* Ba2Ti4TeSe12 (P63/m, No. 176): ML-HSE06 estimated bandgap energy 1.10 eV
* TaNiHAu3F3 (Pmmm, No. 47): ML-HSE06 estimated bandgap energy 0.00 eV